Predictions of a model fitted to DFT for known or invented materials (not simulated directly):

the interface of AlxGa1−xN (x = 0.0625) with ZnO, coherently strained to (10−10)-oriented Mg0.1875Zn0.8125O was studied in ML-HSE06+SOC (remark: this method failed a lab check), where its valence band offset (first layer relative to the second layer) equals 0.0 eV. Within ML-r2SCAN with HSE06's shift, amorphous 71.7Nb2O5-17.7TiO2-5.3Sc2O3-5.3SiO2 (mol%) (remark: a learned potential made the glass; this method failed a lab check) is found to have an estimated Tauc gap of 4.2 eV. a monoclinic YTaO4 (010)/zinc-blende ZnTe (100) junction was studied in ML-r2SCAN+rVV10 with HSE06 band edges, where its valence band offset (film relative to the substrate) equals -4.2 eV. amorphous 50.6HfO2-34.5TiO2-14.9Al2O3 (mol%) was studied in ML-r2SCAN with HSE06's shift (remark: a learned potential made the glass; this method failed a lab check), where its estimated Tauc gap equals 4.3 eV. Fm-3m NdSe(100) on C2/c Y2SiO5(10-1) was studied in ML-r2SCAN+rVV10 with HSE06 band edges (remark: this method failed a lab check; 4f levels left out), where its electron Schottky barrier equals 1.2 eV. Hf3Ru (I-42m) was studied in ML-r2SCAN+rVV10, where its estimated electronic band gap equals 0.0 eV. The (10-13) surface of Pd3Pb2Sb (P63/mmc, #194) was studied in ML-r2SCAN+rVV10, where its WF equals 4.3 eV. Within ML-DFT (r2SCAN), a-Zr0.73Y0.16Sr0.11O0.962N0.565 (remark: a learned potential made the glass) is found to have a zero-frequency dielectric constant of 24. Within ML-DFT (r2SCAN), amorphous As69Y26Ta5 oxide (remark: a learned potential made the glass) is found to have an estimated bandgap with tail states of 3.6 eV. Within ML-DFT (r2SCAN), MoN2H2 (P63/mmc, #194) (remark: without LO-TO splitting) is found to have a highest-frequency Γ mode without LO–TO splitting of 3162 cm⁻¹. Within ML-r2SCAN+rVV10, the (112) surface of Sr2La3YO4 (Cm, #8) is found to have a surface energy per unit area of 0.7 J/m2. Within ML-r2SCAN+rVV10, C4H6F2O7SSr (P-1, #2) is found to have a bulk modulus B_0 of 26 GPa.